To the reader: each result here is what a machine-learned model estimates the named functional would give, not a calculation or measurement. Some random noise has been added.

When the complex formed by a F substitutional on O and a Sb substitutional on Ge in quartz-type GeO2 is treated with ML-predicted HSE06, the association energy for neutral defects (positive means attraction) is 1.4 eV.
What does ML-predicted HSE06 give for the binding energy E_b (neutral defects, energy released on pairing) of H on O's site next to interstitial Au in rhombohedral LaAlO3 (R-3c)? about 2.4 eV.
Turning to the antimony–hafnium complex (Sb_Ga–Hf_In) in CuAu-I ordered In₀.₅Ga₀.₅As (P-4m2, an ordered alloy), the ML-predicted HSE06 binding energy (positive means attraction) for neutral pair from neutral constituents amounts to 0.5 eV.
This section concerns the F-Zn pair (F_P–Zn_Ga) in zinc-blende GaP (F-43m), whose complex binding energy for neutral defects (energy released on pairing) in ML-predicted HSE06 is 2.1 eV.
Using ML-predicted HSE06, we find that the E_bind (energy cost of separating the pair) for neutral defects for a complex of Ni on the Cu site and the Li interstitial (Ni_Cu–Li_i) in Cu2O (cuprous oxide) (Pn-3m, No. 224) is about 0.7 eV.
Using ML-predicted HSE06, we find that the binding energy for neutral defects (positive means attraction) for Sr on Ge's site next to interstitial H in rutile GeO2 (P42/mnm) is 3.54 eV.
As for a defect pair of Pd substituting for Ti and a B interstitial defect in antiferrodistortive SrTiO₃, the binding energy Eb for neutral pair from neutral constituents (energy released on pairing) with ML-predicted HSE06 comes out at 5.0 eV.
ML-predicted HSE06 | a pair of adjacent defects in single-layer MoSe2 comprising an adsorbed vanadium atom and substitutional nitrogen on the Se site | binding energy (drop in energy from two distant neutral defects to one neutral pair) | 1.9 eV
In the case of one chromium atom adsorbed on the sheet directly beside tantalum at a site normally held by W in single-layer WSe2, the complex binding energy (sum of the two neutral formation energies minus that of the neutral pair) from ML-predicted HSE06 is 1.7 eV.
When a Pt_Zr-v_O pair in HfO4Zr (Pc, an ordered alloy) is treated with ML-predicted HSE06, the pair binding energy (neutral pair from neutral constituents, > 0 is attractive) is about 4.6 eV.
Note on a nearest-neighbor N_i–F_O pair in monoclinic HfO2: association energy (positive means attraction) for neutral pair from neutral constituents with ML-predicted HSE06 is 3.1 eV.
With the ML-predicted HSE06 functional, the association energy for neutral defects (positive = bound) for the tungsten–nickel complex (Wᵢ–Ni_Zr) in monoclinic ZrO₂ works out to 7.1 eV.
For one aluminum atom adsorbed on the sheet as a nearest neighbour of an adsorbed aluminum atom in single-layer MoSe2, the ML-predicted HSE06 pair stabilization energy (energy saved by combining two neutral defects into a neutral complex) is 2.77 eV.
In this work, the pairing energy (neutral pair from neutral constituents, isolated defects minus complex) for Si on B's site next to interstitial vanadium in cubic BAs (F-43m) at the ML-predicted HSE06 level is 0.31 eV.
We report the ML-predicted HSE06 binding energy (positive if they attract) (between neutral defects) for a S–Ru defect pair (S$_{\mathrm{As}}$–Ru$_{\mathrm{i}}$) in cubic GaAs as 0.2 eV.
For the nearest-neighbour configuration of hydrogen occupying one S site and an extra sodium atom on the monolayer in single-layer MoS2, the binding energy (drop in energy from two distant neutral defects to one neutral pair) at the ML-predicted HSE06 level of theory is 1.5 eV.
For the vacancy-P pair (VGa–PSb) in zinc blende gallium antimonide, the pair binding energy (> 0 is attractive) for neutral defects expected from ML-predicted HSE06 is about 0.23 eV.
